Approximate values: calculated results with some random noise added.

For MoSi2N4 on GeSe, the conduction band step from GeSe to MoSi2N4 at the approximate r2SCAN+rVV10 with HSE06 band edges level of theory is 0.18 eV.
Based on approximate r2SCAN+rVV10 with HSE06 band edges, the conduction band step from WSeTe to PtSSe for PtSSe/WSeTe bilayer is estimated at about -0.71 eV.
If approximate r2SCAN+rVV10 with HSE06 band edges is used for PtSeS/PbI2 bilayer, the resulting conduction band step from PbI2 to PtSeS is -0.2 eV.
Using approximate r2SCAN+rVV10 with HSE06 band edges, we find that the conduction band step from MoSe2 to MoSSe for MoSSe/MoSe2 bilayer is 0.0 eV.
Note that the approximate r2SCAN+rVV10 with HSE06 band edges conduction band step from HfS2 to GaSe for GaSe on HfS2 is about 1.90 eV.
Evaluating the conduction band step from PbFI to Mg(OH)2 for Mg(OH)2/PbFI bilayer with approximate r2SCAN+rVV10 with HSE06 band edges gives about 3.4 eV.
Turning to In2Se3-oct/MoO3 bilayer (remark: unreliable, as it has next to no gap), the approximate r2SCAN+rVV10 with HSE06 band edges conduction band step from MoO3 to In2Se3-oct amounts to about 1.6 eV.
